# Surrogate-model predictions (not simulated directly)

Task: estimate the ML-r2SCAN meta-GGA result for Ag4CdSi2Te7 [C2] (temperature: 300).
Answer: mean lattice thermal conductivity with one isotope of each element at 300 K by the Boltzmann equation in r2SCAN 0.54 W/(m K)